Machine-learning estimates for materials that may not exist (not first-principles results)

[ML-r2SCAN+U] BeNiSnO4 [Imma]: electron effective mass along the c axis = 0.39 m₀
[ML-r2SCAN] TlGd2CuS4 [Cmcm]: electron effective mass along the c axis = 3.3 m₀
[ML-r2SCAN+rVV10] Ra2IBrF2 [P4mm]: electron effective mass along the c axis = 0.61 m₀
[ML-r2SCAN+U] Be2NbMoO6 [C2/m]: electron effective mass along the c axis = 1.72 m₀
[ML-r2SCAN+rVV10] Nb3TeBr4H3 [P3m1]: electron effective mass along the c axis = 2.09 m₀
[ML-r2SCAN] In2FeSnAu3Se6 [P-1]: electron effective mass along the c axis = 1.58 m₀
[ML-r2SCAN+rVV10] Cs5HI4 [I4/mmm]: electron effective mass along the c axis = 1.08 m₀
[ML-r2SCAN+U+rVV10] HgNpTaI6 [P312]: electron effective mass along the c axis = 3.2 m₀
[ML-r2SCAN+rVV10] KPaS3 [R-3]: electron effective mass along the c axis = 28.1 m₀
[ML-r2SCAN] Cs2ThMo3O12 [C2/c]: electron effective mass along the c axis = 3.8 m₀
[ML-r2SCAN] Tl2O(SeO4) [C2/m]: electron effective mass along the c axis = 0.63 m₀
[ML-r2SCAN+rVV10] FrCsKAu3S3 [P4/nmm]: electron effective mass along the c axis = 0.77 m₀